Surrogate-model predictions

orthorhombic LaAsTe(001) covered by tetragonal Mo2B(211)
functional: ML-predicted r2SCAN+rVV10
remark: this method failed a lab check: work of separation
work of separation: 2.06 J/m²

orthorhombic Ag2SO4(001) covered by cubic SrS(100)
functional: ML-predicted r2SCAN+rVV10
work of separation: 0.77 J/m²